Estimated by a model fitted to DFT

| Formula | Space group | Case | Functional | Remark | Result |
|---|---|---|---|---|---|
| zinc-blende GaAs | F-43m | complex of gallium substituting for arsenic and lanthanum at a gallium site | surrogate HSE06 | shallow levels aren't counted | -1/-2 charge-state transition energy above the VBM 0.91 eV |
| wurtzite GaN | P63mc | C_N substitution next to calcium at a gallium site | ML-estimated HSE06 | shallow levels aren't counted | transition level for 0/-1 relative to the VBM 0.84 eV |
| Si2N2O | - | Ru in interstitial configuration [0], orthorhombic | surrogate r2SCAN | - | rate-limiting migration barrier 0.79 eV |
| zinc-blende AlAs | F-43m | gallium atom occupying an aluminum site next to interstitial nickel | ML-HSE06 | - | binding energy with pair and constituents neutral 0.11 eV |
| rutile GeO2 | - | Ti on Ge's site next to interstitial Ni | surrogate HSE06 | - | neutral complex dissociation energy 0.22 eV |
| HfZrO4 | Pc | Be_Zr substitutional defect and a single Mg atom replacing Hf side by side, an ordered alloy | ML-estimated HSE06 | - | association energy for Be_Zr(-2) + Mg_Hf(-2) → Be_Zr–Mg_Hf(-4) -0.36 eV |
| rutile SnO2 | P42/mnm | extra, interstitial K atom beside interstitial H | ML-estimated HSE06 | - | energy lowering upon pairing, H_i(+1) + K_i(+1) → H_i–K_i(+2) -0.2 eV |
| diamond cubic Si | Fd-3m | interstitial Si as a nearest neighbour of interstitial Fe | ML-estimated HSE06 | - | binding energy of the pair in charge state +2 0.79 eV |
| 2H-MoS2 | - | Ba at a site normally held by Mo with C at a site normally held by S as its nearest neighbour | surrogate HSE06 | - | binding energy (positive if they attract) (Fermi level at the valence band's top) 1.74 eV |
| Al1 N1 | - | Lu incorporated on the Al sublattice neighboring a vanadium interstitial | ML-DFT-HSE06 | - | association energy (energy cost of separating the pair) for (Lu_Al–vanadium_i)[+] formed from Lu_Al[0] + vanadium_i[+] 0.46 eV |
| cuprite Cu2O | - | complex of a Fe atom occupying a Cu site and Ta replacing a Cu atom | estimated HSE06 | shallow levels aren't counted | depth of the +3/+2 level below the CBM 1.83 eV |
| zinc-blende ZnS | F-43m | complex of interstitial H and O occupying one S site at nearest-neighbour separation | surrogate HSE06 | - | binding energy (positive if they attract) (between neutral defects) 0.8 eV |
| hexagonal La2O3 | - | interstitial N beside an Al_La substitution | estimated HSE06 | shallow levels aren't counted | (0/-1) level measured from the valence band maximum 2.66 eV |
| wurtzite ZnO | - | phosphorus atom occupying an oxygen site beside lanthanum on the zinc site | ML-HSE06 | shallow levels aren't counted | charge transition level (+2/+1) below the conduction band minimum 1.88 eV |
| 2H-WS2 | - | complex of a Cd atom occupying a W site and Ge on the W site | ML-estimated HSE06 | shallow levels aren't counted | E_C − ε(-1/-2) 0.96 eV |
| monoclinic ZrO2 | - | first-neighbour pair formed by a vacant Zr site and one Li atom in an interstitial position | ML-predicted HSE06 | - | binding energy of the -1 complex 2.62 eV |
| ferroelectric orthorhombic HfO2 | - | Fe on the Hf site paired with Se on the O site | ML-HSE06 | shallow levels aren't counted | +6/+5 ionization level above the VBM 0.59 eV |
| rutile (TiO2) | - | complex of an arsenic atom occupying a titanium site and antimony replacing a titanium atom | surrogate HSE06 | - | binding energy of the complex formed via As_Ti(+1) + Sb_Ti(+1) → As_Ti–Sb_Ti(+2) 0.02 eV |
| low quartz (SiO2) | - | F on O's site next to interstitial O | surrogate HSE06 | - | charge-conserving binding energy for F_O(+1) + O_i(-1) → F_O–O_i(0) 3.35 eV |
| InGaZnO4 | P2/m | Cd on In's site next to interstitial Fe, an ordered alloy | ML-estimated HSE06 | - | reaction energy gain for Cd_In(0) + Fe_i(+3) → Cd_In–Fe_i(+3) 1.4 eV |
| theta-Al2O3 | - | complex of substitutional Be on the Al sublattice and an extra, interstitial Cl atom | ML-estimated HSE06 | shallow levels aren't counted | ε(+2/+1) − E_V 0.18 eV |
| InP | F-43m | Ge(i) in charge state +1, zinc-blende | ML-predicted HSE06 | - | migration barrier 0.98 eV |
| Cu | Fm-3m | Zn_Cu-V_Cu pair, fcc | ML-predicted r2SCAN | - | kinetic barrier to long-range diffusion 0.82 eV |
| β-Si3N4 | - | nearest-neighbor pair of a Be atom at an interstitial site and O in place of one N atom | ML-predicted HSE06 | - | Fermi-level-dependent binding energy at mid-gap 0.57 eV |